Surrogate-model predictions for possibly hypothetical materials

formula & symmetry & case & theory & remark & result \\
\hline
ZnS (001) contacted by NbPtSi & - & - & ML-r2SCAN with HSE06 band edges & this method failed a lab check & n-SBH 1.36 eV \\
β-Al0.25In0.25Ga1.5O3/β-Al1.25Ga0.75O3 on β-Ga2O3(−201) & - & - & an ML model of a dielectric-dependent hybrid + spin-orbit coupling & this method failed a lab check & conduction band offset of β-Al1.25Ga0.75O3 with respect to β-Al0.25In0.25Ga1.5O3 0.90 eV \\
monoclinic WSnCuO6 & Pc & at 300 K & ML-r²SCAN & - & lattice contribution to thermal conductivity in the isotopically pure limit 5.8 W/(m K) \\
I-43d Bi4Ge3O12 (100) deposited on P-31m Rb2TiF6 (10-10) & - & - & ML-r2SCAN+rVV10 & this method failed a lab check & work of separation (WoS) 0.33 J m⁻² \\
Fm-3m NdTe (100)/P63/mmc LiO (0001) Schottky contact & - & - & ML-r2SCAN+rVV10 with HSE06 band edges & this method failed a lab check; 4f levels left out & n-SBH 2.49 eV \\
interface of AlxGa1−xSb (x = 0.25) with InAs, strained to GaSb (001) & - & - & ML-HSE06 + spin-orbit coupling & this method failed a lab check & conduction band offset of InAs with respect to Al0.25Ga0.75Sb -1.10 eV \\
film of I-42d AgInS2 (101) on P63/mmc BN (0001), lattice match 2 & - & - & ML-r2SCAN+rVV10 with HSE06 band edges & - & valence band offset of AgInS2 with respect to BN 0.64 eV \\
Cu3NbSe2S2 & Cmm2 & interstitial H & ML-r2SCAN with HSE06 band edges & further charges may be stable & trap level Et − Ev (-1/0) 1.68 eV \\
monoclinic LaN3F2 & P21/m & - & ML-r2SCANh & - & high-frequency relative permittivity 2.63 \\
rhombohedral TlAsSeS & R3m & - & ML-HSE06 & - & estimated energy gap 1.01 eV \\
rhombohedral Sn2Co3Ti2 & R3m & - & ML-r²SCAN & - & Drude plasma frequency 1.71 eV \\
P63/mmc Ti2AlN(10-10) on P6/mmm YSi2(10-10) & - & - & ML-r2SCAN+rVV10 & this method failed a lab check & work of separation (WoS) 1.85 J m⁻² \\
triclinic PdCoAg2F6 & P-1 & - & ML-r2SCAN+U and HSE06 & - & total (electronic + ionic) dielectric constant 7.2 \\
orthorhombic barium orthostannate (Ba2SnO4) & Cmce & neutral Sn vacancy, Sn-rich & ML-r²SCAN & - & formation enthalpy 9.88 eV \\
orthorhombic Ga2RuDy & Pnma & - & ML-r²SCAN & - & modulus of rigidity 58 GPa \\
cubic SbNb3O6 & P213 & temperature: 300 & ML-r²SCAN & - & direction-averaged phonon thermal conductivity of the isotopically pure crystal at 300 K from the Boltzmann transport equation with r2SCAN 4.4 W/(m K) \\
Pm-3m PrCd (100) deposited on P-6m2 InSe (0001) & - & - & ML-r2SCAN+rVV10 & this method failed a lab check & work of separation (WoS) 2.32 J m⁻² \\
Nb7Zn14Cu7PRhO46 & P-1 & - & ML-r²SCAN & - & E_form -1.80 eV per atom \\
minrecordite CaZnC2O6 & - & Al at the Zn position, in the growth that favours it most & ML-r2SCAN with HSE06 band edges & further charges may be stable & energy of defect formation with the Fermi level at the gap centre 0.37 eV \\
amorphous Si–B–W–P–O (21.2 at.% Si, 5.5 at.% B, 3.9 at.% W, 2 at.% P and 67.4 at.% O) & - & - & ML-r2SCAN+rVV10 & a learned potential made the glass & Young's modulus 49.9 GPa \\
amorphous In25.4Sn7.3Ga5.8O61.5 & - & - & ML-r2SCAN+rVV10 & a learned potential made the glass & Young's modulus 113 GPa \\
amorphous Al18.3Si15.1Y6.4O46.4N13.9 & - & - & an ML model of a learned potential & - & density ρ 3.24 g/cm^3 \\
Mo(110) on ZrO2(101) (tetragonal zirconia structure) & - & - & ML-r2SCAN+rVV10 & this method failed a lab check & interfacial cleavage energy 1.90 J m⁻² \\
Pd3Rh & Pm-3m & (111) surface & ML-RPBE & - & S adsorption energy (RPBE) -1.60 eV \\
orthorhombic Sn2Ga2P4Se7 & Pna21 & - & ML-r2SCAN+rVV10 & - & effective mass (holes) 1.28 m_e \\
Sr2TmCu6Si6 & Fmmm & (133) surface & ML-RPBE & - & H adsorption energy (RPBE) -0.41 eV \\
PrZrNi2Bi2 & P1 & - & ML-r²SCAN & - & effective mass (holes) 0.88 m_e \\
triclinic Cu2ScYGe6 & P1 & - & ML-r²SCAN & - & estimated energy gap 0.00 eV \\
amorphous Si26As52Se22 & - & - & ML-r2SCAN+rVV10 & a learned potential made the glass & formation energy -0.06 eV per atom \\
amorphous Si19.1Al17.7O60N3.2 & - & - & ML-r²SCAN & a learned potential made the glass & formation energy -2.88 eV per atom \\
tetragonal BiSnCo2VTi & P-4m2 & - & ML-r²SCAN & - & estimated energy gap 0.72 eV \\
monoclinic SnZn2CsSb3 & Pm & - & ML-r²SCAN & - & modulus of rigidity 16.6 GPa \\